Properties predicted by machine learning for possibly hypothetical materials (not calculations):

With ML-r²SCAN, we obtain for fluorine in hexagonal close-packed cobalt at 700 K a grain boundary segregation free energy of -1.1 eV.